Compound, Space group, Case, Theory, Remark, Transition level above valence band (+1/0) [eV]
monoclinic Ge2 O3 S3 Sn2, "C2/c, No. 15", Sn interstitial, ML-HSE06, further charges may be stable, 1.51